- amorphous Ti50Nb50 oxide: ML-r²SCAN with HSE06's shift (remark: a learned potential made the glass; this method failed a lab check) predicted Tauc optical gap 4.1 eV
- PbSnO3/SrZr0.25Ti0.75O3 on KNbO3(001): an ML model of a dielectric-dependent hybrid with spin–orbit coupling (remark: this method failed a lab check) band offset VBM(PbSnO3) − VBM(SrZr0.25Ti0.75O3) 0.5 eV
- Hf4Nb2CrRuC8 (Pc): ML-r2SCAN predicted band-gap energy 0.0 eV
- AlNb/amorphous HfO2 stack: ML-r2SCAN (remark: a learned potential made the glass) work of separation W_sep without relaxation 2.2 J m⁻²
- rhombohedral Bi2 Si1 Te4 (R-3m, no. 166), Ag replacing Te (Ag_{Te}): an ML model of the study of a defect (r²SCAN+rVV10, against HSE06's band edges) (remark: further charges may be stable) E_f(defect) at E_F = (E_V + E_C)/2 for the most favorable chemical potentials 1.0 eV
- amorphous arsenic-selenium-sulfur (5 at.% As, 8 at.% Se and 87 at.% S): ML-r²SCAN+rVV10 (remark: a learned potential made the glass) elastic modulus (E) 11 GPa
- orthorhombic K1 O6 Rh2 Ti1 (Cmcm, no. 63): ML-r2SCAN formation energy -1.8 eV atom⁻¹
- trigonal Au2 Ba1 Ca1 Cu2 (P-3m1, no. 164): ML-r2SCAN shear modulus G 22 GPa
- monoclinic Ga4 Pt2 Rh5 Sc4 Si4 (C2/m, no. 12): ML-r2SCAN compression modulus 161 GPa
- amorphous Ta-doped WO3 (20 cation % Ta): ML-r2SCAN (remark: a learned potential made the glass) static relative permittivity ε_r 13
- Na2O(111) [Fm-3m] grown on CuGaS2(110) [I-42d]: ML-r²SCAN+rVV10 with HSE06 band edges band offset VBM(Na2O) − VBM(CuGaS2) 0.4 eV
- orthorhombic copper niobate (CuNb2O6) (Immm, no. 71): ML-r2SCAN shear modulus G 98 GPa